Approximate values from a learned model for possibly hypothetical materials:

Formula  Method  Interface distance d_int [angstrom]
scandium trialuminide (111) bonded to polar orthorhombic hafnia-structured hafnium oxide (110)  ML-r2SCAN+rVV10  1.85